| compound | space group | system | method | remark | result |
|---|---|---|---|---|---|
| Ta3W on amorphous Al2O3 | - | - | ML-r2SCAN | a learned potential made the glass; this method failed a lab check | effective work function 3.89 eV |
| triclinic Ti₁₂Mo₄C₅N₁₅ | P-1, #2 | - | ML-r2SCAN | - | formation energy -1.26 eV per atom |
| orthorhombic Ni₅AgPt₆ | Cmmm, #65 | - | ML-r2SCAN | - | plasma frequency 5.85 eV |
| β-Ga₁.₅In₀.₅O₃/β-Ga₁.₇₅In₀.₂₅O₃ heterojunction, strained to β-AlGaO₃ (010) | - | - | an ML model of a dielectric-dependent hybrid with spin–orbit coupling | this method failed a lab check | electron barrier from the first layer into the second 0.30 eV |
| monoclinic LaSbS₃ | P2₁/c, #14 | - | ML-r2SCAN+rVV10 | - | static dielectric constant 17.4 |
| Ni(001)/YTaO₄(010) interface | - | - | ML-r2SCAN+rVV10 | this method failed a lab check | work of separation 1.15 J/m² |
| Cu(001)/SrO(001) interface | - | - | ML-r2SCAN+rVV10 with HSE06 band edges | - | electron barrier 2.20 eV |
| crystalline WNbC₂ gate electrode on amorphous HfO₂ | - | - | ML-r2SCAN | a learned potential made the glass; this method failed a lab check | effective work function 4.16 eV |
| Cu2ZnGeTeSe3 | Cm | N on Te's site | ML-DD-RSH-CAM | further charges may be stable | transition level above valence band (0/-1) 0.07 eV |
| orthorhombic sodium thiophosphate (Na₃PS₄) | Pnma, #62 | - | ML-r2SCAN+rVV10 | - | hole mass 1.90 m_e |
| amorphous hafnium aluminum lutetium oxynitride (Al/(Hf+Al+Lu) = 0.26, Lu/(Hf+Al+Lu) = 0.25, N/(N+O) = 0.48) | - | - | ML-r2SCAN with HSE06's shift | a learned potential made the glass; this method failed a lab check | predicted Tauc gap 3.50 eV |
| Ga₀.₄₃₇₅In₀.₅₆₂₅As/In₀.₆₂₅Al₀.₁₈₇₅Ga₀.₁₈₇₅As₀.₇₅Sb₀.₂₅ heterojunction, strained to InAs (001) | - | - | ML-HSE06 with spin–orbit coupling | this method failed a lab check | hole barrier from the first layer into the second -0.02 eV |
| monoclinic CdAl₂SeS₃ | C2/m, #12 | - | ML-r2SCAN+rVV10 | - | bulk modulus 37.3 GPa |
| GaSb₀.₇₅As₀.₂₅/AlP heterojunction, strained to GaSb (001) | - | - | ML-HSE06 with spin–orbit coupling | this method failed a lab check | hole barrier from the first layer into the second 0.96 eV |
| NaCr2LuO8 | I-4m2 | - | ML-r2SCAN | - | mean electron effective mass 1.24 electron masses |
| rhombohedral magnesium hafnate (MgHfO₃) | R-3, #148 | (0001) surface plane | ML-r2SCAN | - | adsorption energy of H by r2SCAN 1.97 eV |
| SrMnO3 | Pnma | - | ML-r2SCAN+U | without LO-TO splitting | highest zone-center phonon frequency 755 cm⁻¹ |
| a-Hf₀.₃₈Zr₀.₃₆Sr₀.₂₆O₁.₇₄ | - | - | ML-r2SCAN+rVV10 | a learned potential made the glass | density 6.58 g/cm³ |
| trigonal Cs₂LiIrH₆ | P-3m1, #164 | - | ML-r2SCAN | - | mean electron effective mass 0.95 electron masses |
| orthorhombic SrSiOS₂ | P2₁2₁2₁, #19 | - | ML-r2SCAN | - | shear modulus 21.3 GPa |
| Hf2GeSiO8 | P-1 | interstitial Si | ML-HSE06 | further charges may be stable | transition level above valence band (+1/0) 4.26 eV |
| triclinic LaY(BO₃)₂ | P-1, #2 | - | ML-HSE06 | - | predicted band gap 6.75 eV |
| a-Ta₀.₄₃W₀.₂₉Ti₀.₁₆Ba₀.₁₂O₂.₃₈ | - | - | ML-r2SCAN with HSE06's shift | a learned potential made the glass; this method failed a lab check | predicted Tauc gap 4.22 eV |
| orthorhombic silver thiogallate | - | N_S | ML-r2SCAN with HSE06 band edges | further charges may be stable | transition level above valence band (0/-1) 0.69 eV |
| orthorhombic Ti₃CuGa₂ | Cmmm, #65 | - | ML-r2SCAN | - | shear modulus 67 GPa |
| crystalline NbZrC₂ gate electrode on amorphous HfO₂ | - | - | ML-r2SCAN | a learned potential made the glass; this method failed a lab check | effective work function 4.05 eV |
| Sb/GaP heterojunction, strained to GaAs (001) | - | - | ML-HSE06 with spin–orbit coupling | this method failed a lab check | electron barrier from the first layer into the second -0.01 eV |
| orthorhombic Al₂In | Pmmn, #59 | - | ML-r2SCAN | - | predicted band gap 0.00 eV |
| triclinic Na₃(H₂SeO₄)(HSeO₄)₃ | P1, #1 | - | ML-HSE06 | - | predicted band gap 5.73 eV |
| orthorhombic BaAl₄S₇ | Pmn2₁, #31 | Al_S | ML-r2SCAN with HSE06 band edges | further charges may be stable | transition level above valence band (+1/0) 2.41 eV |
| tetragonal LiCu₂TaS₄ | P-42m, #111 | Y_Li | ML-r2SCAN with HSE06 band edges | further charges may be stable | transition level above valence band (+1/0) 2.09 eV |
| Si0.40625Ge0.59375/Ge0.875Sn0.125 on Ge(110) | - | - | ML-HSE06 with spin–orbit coupling | this method failed a lab check | hole barrier from the first layer into the second -0.53 eV |